ML-r²SCAN gives BaNi6B4 (P-31m, #162) an E_form of -0.22 eV per atom.
ML-HSE06 gives Zr3Ge3N (Fd-3m, #227) an E_form of -0.90 eV per atom.
ML-r²SCAN+rVV10 predicts that the (11-20) ScIrO3 surface (R-3c, #167) has an ionisation energy of 4.97 eV.
ML-r²SCAN+rVV10 with HSE06 band edges predicts that a cubic YSb (100) contact on TiO2 (101) (P4_2/mnm) (remark: this method failed a lab check) has an n-SBH of 0.41 eV.